# ML estimates for known or invented materials

When a Hf-on-Se substitution in Mg₂Zn₃SeS₄ (I-4m2, #119) is calculated with ML-r2SCAN with HSE06 band edges (remark: further charges may be stable), the trap level E_t − E_v (0/−1) is 2.9 eV.

We ran ML-r2SCAN+rVV10 with HSE06 band edges on V on Ge's site in Ba2GeAs4 (I-42d) (remark: further charges may be stable) and found that its trap level E_t − E_v (0/−1) is 0.7 eV.

We ran ML-r2SCAN with HSE06 band edges on the O self-interstitial in Ca₆TiO₈ (Fm-3m, #225) (remark: further charges may be stable) and found that its trap level E_t − E_v (0/−1) is 3.3 eV.

When Ni on In's site in SrIn2S4 (Fddd) is calculated with ML-r2SCAN+rVV10 with HSE06 band edges (remark: further charges may be stable), the trap level E_t − E_v (0/−1) is 1.3 eV.

When a Li-on-Mg substitution in BaMg(CO₃)₂ (R-3c, #167) is calculated with ML-DD-RSH-CAM (remark: further charges may be stable), the trap level E_t − E_v (0/−1) is 2.2 eV.

When a C-on-O substitution in Sn(SeO₃)₂ (P2₁/c, #14) is calculated with ML-HSE06 hybrid DFT (remark: further charges may be stable), the trap level E_t − E_v (0/−1) is 3.5 eV.

When the P self-interstitial in Na₅AgP₂ (P6₃/mmc, #194) is calculated with ML-r2SCAN+rVV10 with HSE06 band edges (remark: further charges may be stable), the trap level E_t − E_v (0/−1) is 0.8 eV.

When a N-on-O substitution in BaO (Fm-3m, #225) is calculated with ML-HSE06 hybrid DFT (remark: further charges may be stable), the trap level E_t − E_v (0/−1) is 2.2 eV.

When a N-on-Se substitution in AgBiSe₂ (R-3m, #166) is calculated with ML-r2SCAN with HSE06 band edges (remark: further charges may be stable), the trap level E_t − E_v (0/−1) is 0.0 eV.

When a H interstitial defect in Ba₃ScBiSb₂ (C2/m, #12) is calculated with ML-HSE06 hybrid DFT (remark: further charges may be stable), the trap level E_t − E_v (0/−1) is 0.7 eV.

When a C-on-O substitution in Ba₃Ca₂Sn₅O₁₅ (Ibam, #72) is calculated with ML-r2SCAN with HSE06 band edges (remark: further charges may be stable), the trap level E_t − E_v (0/−1) is 2.7 eV.

When a Pb-on-P substitution in Si₃P₄ (P-43m, #215) is calculated with ML-r2SCAN with HSE06 band edges (remark: further charges may be stable), the trap level E_t − E_v (0/−1) is 0.7 eV.

We ran ML-r2SCAN with HSE06 band edges on the P self-interstitial in ordered In₀.₇₅Ga₀.₂₅P (P-43m, #215) (remark: further charges may be stable) and found that its trap level E_t − E_v (0/−1) is 1.3 eV.

We ran ML-HSE06 hybrid DFT on P on Cr's site in MgCrO4 (Cmcm) (remark: further charges may be stable) and found that its trap level E_t − E_v (0/−1) is 1.5 eV.

When a Si-on-Al substitution in Cu₂Al₂TeSe₃ (C2, #5) is calculated with ML-HSE06 hybrid DFT (remark: further charges may be stable), the trap level E_t − E_v (0/−1) is 1.7 eV.

We ran ML-HSE06 hybrid DFT on a vacancy on the As sublattice in Li₄BaAs₂ (R-3m, #166) (remark: further charges may be stable) and found that its trap level E_t − E_v (0/−1) is 1.7 eV.

When an Al antisite on the Sr site in SrAl₂O₄ (P2₁/c, #14) is calculated with ML-DD-RSH-CAM (remark: further charges may be stable), the trap level E_t − E_v (0/−1) is 6.7 eV.

We ran ML-HSE06 hybrid DFT on a vacancy on the Na sublattice in Na₂TaNbO₄ (R3m, #160) (remark: further charges may be stable) and found that its trap level E_t − E_v (0/−1) is 0.1 eV.

When Cl on O's site in Ti5MnGeWO16 (C2/c) is calculated with ML-r2SCAN with HSE06 band edges (remark: further charges may be stable), the trap level E_t − E_v (0/−1) is 2.5 eV.

When a N-on-Se substitution in LiGeSe₂ (P-1, #2) is calculated with ML-r2SCAN with HSE06 band edges (remark: further charges may be stable), the trap level E_t − E_v (0/−1) is 0.6 eV.

We ran ML-HSE06 hybrid DFT on a C-on-Sb substitution in GeSb₂Se₄ (R3m, #160) (remark: further charges may be stable) and found that its trap level E_t − E_v (0/−1) is 0.0 eV.

When Zr on Sc's site in BaSc2Si3O10 (P21/m) is calculated with ML-HSE06 hybrid DFT (remark: further charges may be stable), the trap level E_t − E_v (0/−1) is 6.2 eV.

When a Cu-on-Mg substitution in Ag₂MgGeO₄ (I-4, #82) is calculated with ML-HSE06 hybrid DFT (remark: further charges may be stable), the trap level E_t − E_v (0/−1) is 1.9 eV.

We ran ML-r2SCAN with HSE06 band edges on a Be-on-Al substitution in 3C-AlN (remark: further charges may be stable) and found that its trap level E_t − E_v (0/−1) is 1.5 eV.

When a Li-on-Hg substitution in Hg₂P₂O₇·2H₂O (P-1, #2) is calculated with ML-DD-RSH-CAM (remark: further charges may be stable), the trap level E_t − E_v (0/−1) is 2.2 eV.

We ran ML-HSE06 hybrid DFT on a N-on-As substitution in chalcopyrite-ordered In₀.₅Ga₀.₅As (remark: further charges may be stable) and found that its trap level E_t − E_v (0/−1) is 1.2 eV.

When a N-on-O substitution in Cu₂O (Pn-3m, #224) is calculated with ML-DD-RSH-CAM (remark: further charges may be stable), the trap level E_t − E_v (0/−1) is 1.0 eV.

We ran ML-HSE06 hybrid DFT on a P-on-Sb substitution in GaSb (P6₃mc, #186) (remark: further charges may be stable) and found that its trap level E_t − E_v (0/−1) is 1.0 eV.

We ran ML-r2SCAN with HSE06 band edges on O vacancy in Sr12Ga14O33 (I-4) (remark: further charges may be stable) and found that its trap level E_t − E_v (0/−1) is 3.8 eV.

When S vacancy in MgCaS2 (I-42d) is calculated with ML-r2SCAN+rVV10 with HSE06 band edges (remark: further charges may be stable), the trap level E_t − E_v (0/−1) is 4.3 eV.

When a C-on-Bi substitution in BiGaTeO₆ (P312, #149) is calculated with ML-DD-RSH-CAM (remark: further charges may be stable), the trap level E_t − E_v (0/−1) is 2.8 eV.

We ran ML-HSE06 hybrid DFT on a Mg-on-In substitution in CuHg₂InS₄ (Pmn2₁, #31) (remark: further charges may be stable) and found that its trap level E_t − E_v (0/−1) is 0.0 eV.